Estimated by a model fitted to DFT

With surrogate r2SCAN+rVV10, we obtain for hexagonal TaB2(0001)/D03 Fe3Si(111) a work of separation of 4.55 J/m^2.
With surrogate r2SCAN+rVV10, we obtain for Fm-3m Na2Te(111) on P63/mmc WSe2(0001) a work of separation of 0.27 J/m^2.
Calculations on tetragonal Hf2Si(101)/orthorhombic NiGe(011) with surrogate r2SCAN+rVV10 yield a work of separation of 3.08 J/m^2.
Calculations on MAX-phase Ti2AlN(0001)/rhombohedral B(10-11) with surrogate r2SCAN+rVV10 (remark: this method failed a lab check: work of separation) yield a work of separation of 5.63 J/m^2.
Calculations on P213 RhSi(100) on Fm-3m Co2MnSi(111) with surrogate r2SCAN+rVV10 yield a work of separation of 3.91 J/m^2.
With surrogate r2SCAN+rVV10, we obtain for Ba(110) on Mo2N(101) (anti-anatase structure) (remark: this method has passed no lab check, and failed one on pairs that react) a work of separation of 2.37 J/m^2.
Calculations on cubic Ba3SnO(111)/cubic ZnS(111)A with surrogate r2SCAN+rVV10 (remark: this method failed a lab check: work of separation) yield a work of separation of 1.58 J/m^2.
With surrogate r2SCAN+rVV10, we obtain for P-3m1 BaMg2As2(0001) on R-3m RbLuS2(10-14) a work of separation of 0.73 J/m^2.